{"compound": "Cu5(PO4)3Br", "space_group": "P6_3/m", "method": "ML-r2SCAN", "high-frequency dielectric constant ε∞": 4.2}
{"compound": "kesterite Ag2ZnSnS4", "method": "ML-HSE06", "high-frequency dielectric constant ε∞": 6.0}
{"compound": "Bi2Te2Se", "space_group": "P1", "method": "ML-r2SCAN", "r2SCAN high-frequency relative permittivity": 21}
{"compound": "ZrTiBi2O6F2", "space_group": "P-1", "method": "ML-HSE06", "high-frequency dielectric constant ε∞": 4.7}
{"compound": "RbAg2PSe4", "space_group": "I-42m", "method": "ML-HSE06, on the structure from r²SCAN+rVV10", "high-frequency dielectric constant ε∞": 5.9}
{"compound": "NaBiTi2O6", "space_group": "I4mm", "method": "ML-r2SCAN", "r2SCAN high-frequency relative permittivity": 5.0}
{"compound": "Ca(Mg2PO4)2·Mg2O", "space_group": "P-1", "method": "ML-r²SCAN and r²SCAN+rVV10", "high-frequency dielectric constant ε∞": 3.5}
{"compound": "Sr4Zr3O10", "space_group": "I4/mmm", "method": "ML-r2SCAN", "r2SCAN high-frequency relative permittivity": 4.0}
{"compound": "ZnMn3O10", "space_group": "P-1", "method": "ML-HSE06", "high-frequency dielectric constant ε∞": 4.2}
{"compound": "CoO(CO2)F", "space_group": "P-1", "method": "ML-r²SCAN+U and HSE06", "high-frequency dielectric constant ε∞": 3.5}
{"compound": "Zn3Hf2MoO9", "space_group": "C2/m", "method": "ML-r²SCAN+U and HSE06", "high-frequency dielectric constant ε∞": 4.3}
{"compound": "TaMnO3", "space_group": "P6_3/mmc", "method": "ML-HSE06", "high-frequency dielectric constant ε∞": 5.6}
{"compound": "SrLu2O4", "space_group": "Fmm2", "method": "ML-r2SCAN", "r2SCAN high-frequency relative permittivity": 3.9}
{"compound": "ZnGeF6", "space_group": "R-3", "method": "ML-HSE06", "high-frequency dielectric constant ε∞": 2.2}
{"compound": "NiO(SeO3)", "space_group": "P2_1/c", "method": "ML-HSE06", "high-frequency dielectric constant ε∞": 3.3}
{"compound": "Y2GeI2", "space_group": "P-3m1", "method": "ML-HSE06", "high-frequency dielectric constant ε∞": 10}
{"compound": "Tl2Sn2S5", "space_group": "C2/c", "method": "ML-r2SCAN", "r2SCAN high-frequency relative permittivity": 7.2}
{"compound": "NaCaBiMoO6", "space_group": "Pna2_1", "method": "ML-r2SCAN", "high-frequency dielectric constant ε∞": 3.5}
{"compound": "K2Pb2Te3", "space_group": "C2/c", "method": "ML-HSE06", "high-frequency dielectric constant ε∞": 9}
{"compound": "Zn2GeSiP4", "space_group": "I-4", "method": "ML-r2SCAN", "r2SCAN high-frequency relative permittivity": 10}
{"compound": "Y2O2Se", "space_group": "I4/mmm", "method": "ML-r²SCANh", "high-frequency dielectric constant ε∞": 5.3}
{"compound": "K3Rb3Na4Re2O12", "space_group": "P-1", "method": "ML-HSE06", "high-frequency dielectric constant ε∞": 2.9}
{"compound": "BaAl2HfO6", "space_group": "C2/c", "method": "ML-r2SCAN", "high-frequency dielectric constant ε∞": 3.1}
{"compound": "Zn(TaF6)2", "space_group": "P-4m2", "method": "ML-HSE06", "high-frequency dielectric constant ε∞": 2.1}
{"compound": "ZnFeCrO4 spinel", "space_group": "Imma", "method": "ML-r²SCAN+U and HSE06", "high-frequency dielectric constant ε∞": 4.6}
{"compound": "Li2AgCuS2", "space_group": "Ibam", "method": "ML-r²SCAN and HSE06", "high-frequency dielectric constant ε∞": 5.2}
{"compound": "NaLiV2Se2O12", "space_group": "R3", "method": "ML-r2SCAN", "r2SCAN high-frequency relative permittivity": 4.8}
{"compound": "NaZn2B9Pb2O18", "space_group": "P-1", "method": "ML-r2SCAN", "r2SCAN high-frequency relative permittivity": 3.0}
{"compound": "AgIn5Ti2(LaS3)8", "space_group": "P-1", "method": "ML-r2SCAN", "r2SCAN high-frequency relative permittivity": 7.8}
{"compound": "MgBe7Te3Se5", "space_group": "R3m", "method": "ML-r²SCAN and r²SCAN+rVV10", "high-frequency dielectric constant ε∞": 5.9}
{"compound": "RaOLi2S2F2", "space_group": "P4mm", "method": "ML-HSE06", "high-frequency dielectric constant ε∞": 3.1}
{"compound": "Ba3SrNi2Si4O14", "space_group": "P2", "method": "ML-HSE06", "high-frequency dielectric constant ε∞": 3.0}